Machine-learning estimates, not calculations

We ran ML-DFT-HSE06 on the Ag_Zn–Hf_Zn complex in wurtzite ZnO (P6₃mc) and found that its E_bind (energy released on pairing) for Ag_Zn× + Hf_Zn•• → (Ag_Zn–Hf_Zn)•• is 0.25 eV.